# Approximate values from a learned model for possibly hypothetical materials (not first-principles results)

According to ML-r2SCAN+rVV10, I4/mmm Th2N2Te(101) on F-43m GaAs(110) (remark: this method failed a lab check) has a work of separation of 0.52 J/m².
At the ML-r2SCAN+rVV10 level, a film of cubic TaC(100) on rock-salt MgO(100), lattice match 2 (remark: this method failed a lab check) shows a work of separation of 0.78 J/m².
According to ML-r2SCAN+rVV10, Fm-3m Ag(111) on Pmn21 Cu3PSe4(010) (remark: this method failed a lab check) has a work of separation of 0.97 J/m².
At the ML-r2SCAN+rVV10 level, a film of cubic SrF2(110) on orthorhombic PtF4(100) (remark: this method failed a lab check) shows a work of separation of 0.53 J/m².
According to ML-r2SCAN+rVV10, a film of cubic GaAs(110) on X1-La2SiO5(100) (remark: this method failed a lab check) has a work of separation of 0.81 J/m².
According to ML-r2SCAN+rVV10, a film of tetragonal MoSi2(001) on cubic GaAs(100), lattice match 2 (remark: this method failed a lab check) has a work of separation of 1.92 J/m².
At the ML-r2SCAN+rVV10 level, a film of cation-ordered rock-salt Li3NbO4(110) on tetragonal PtS(101) (remark: this method failed a lab check) shows a work of separation of 0.76 J/m².
According to ML-r2SCAN+rVV10, a film of cubic LaZn(110) on CsCl-type YbIn(110) (remark: this method failed a lab check) has a work of separation of 1.87 J/m².
At the ML-r2SCAN+rVV10 level, a film of fcc Al(100) on trigonal BaMg2Sb2(0001) (remark: this method failed a lab check) shows a work of separation of 0.89 J/m².
At the ML-r2SCAN+rVV10 level, a film of orthorhombic FeP2(101) on cubic BeSe(110) (remark: this method failed a lab check) shows a work of separation of 0.80 J/m².
According to ML-r2SCAN+rVV10, a film of SiO2(001) [P41212] on Chevrel-phase Mo3Te4(10-11) (remark: this method failed a lab check) has a work of separation of 1.01 J/m².
At the ML-r2SCAN+rVV10 level, a film of trigonal SrZn2P2(10-11) on monoclinic As2Te3(100) (remark: this method failed a lab check) shows a work of separation of 0.37 J/m².
According to ML-r2SCAN+rVV10, a film of orthorhombic KCuO2(110) on paraelectric BaAl2O4(0001) (remark: this method failed a lab check) has a work of separation of 1.18 J/m².
At the ML-r2SCAN+rVV10 level, a film of trigonal TiTe2(0001) on rhombohedral Cs2O(10-14) (remark: this method failed a lab check) shows a work of separation of 0.52 J/m².
According to ML-r2SCAN+rVV10, a film of tetragonal CoPt(001) on cubic Cu3VS4(110) (remark: this method failed a lab check) has a work of separation of 2.00 J/m².
At the ML-r2SCAN+rVV10 level, a film of cubic AcH2(111) on α-Po(100) (remark: this method failed a lab check) shows a work of separation of 1.65 J/m².
At the ML-r2SCAN+rVV10 level, a film of bcc Cr(111) on orthorhombic PbBr2(001), lattice match 2 (remark: this method failed a lab check) shows a work of separation of 1.10 J/m².
According to ML-r2SCAN+rVV10, a film of tetragonal TaP(001) on tetragonal SrAu2O4(100) (remark: this method failed a lab check) has a work of separation of 5.99 J/m².
At the ML-r2SCAN+rVV10 level, a film of δ-NbN(100) on double perovskite Ca3WO6(010) (remark: this method failed a lab check) shows a work of separation of 1.76 J/m².
At the ML-r2SCAN+rVV10 level, a film of bcc Mo(100) on cubic RuAl(110) (remark: this method failed a lab check) shows a work of separation of 4.89 J/m².
At the ML-r2SCAN+rVV10 level, a film of antifluorite K2S(110) on cubic GaAs(110) (remark: this method failed a lab check) shows a work of separation of 0.72 J/m².
At the ML-r2SCAN+rVV10 level, a film of orthorhombic TiGe2(111) on orthorhombic V3B4(001) (remark: this method failed a lab check) shows a work of separation of 3.72 J/m².
According to ML-r2SCAN+rVV10, P42/n Nb3Si(100) on R-3c Ga2O3(01-12), fit 2 (remark: this method failed a lab check) has a work of separation of 2.75 J/m².
At the ML-r2SCAN+rVV10 level, P213 CoSi(100) on P4mm BaTiO3(110) (remark: this method failed a lab check) shows a work of separation of 1.26 J/m².
According to ML-r2SCAN+rVV10, a film of cubic Li2Te(111) on grossite CaAl4O7(11-1) (remark: this method failed a lab check) has a work of separation of 1.14 J/m².
At the ML-r2SCAN+rVV10 level, a film of orthorhombic Pt3Ge2(001) on rock-salt NdSb(100), lattice match 2 (remark: this method failed a lab check) shows a work of separation of 1.45 J/m².
According to ML-r2SCAN+rVV10, P4/mmm Sr2Nb5O9(001) on Pm-3m CsCl(110) (remark: this method failed a lab check) has a work of separation of 0.57 J/m².
At the ML-r2SCAN+rVV10 level, P63/mmc Ta2GaC(0001) on Fd-3m Si(100), fit 3 (remark: this method failed a lab check) shows a work of separation of 3.95 J/m².
At the ML-r2SCAN+rVV10 level, a film of orthorhombic SnS(100) on tetragonal RbN3(001) (remark: this method failed a lab check) shows a work of separation of 0.26 J/m².
At the ML-r2SCAN+rVV10 level, P63/mmc Li3As(0001) on P42/nmc ZrO2(101) (remark: this method failed a lab check) shows a work of separation of 0.81 J/m².
According to ML-r2SCAN+rVV10, Pnma GeSe(100) on Fm-3m DyH2(111) (remark: this method failed a lab check) has a work of separation of 1.05 J/m².
According to ML-r2SCAN+rVV10, a film of hexagonal Ti(0001) on triclinic Te3SeO8(001) (remark: this method failed a lab check) has a work of separation of 6.34 J/m².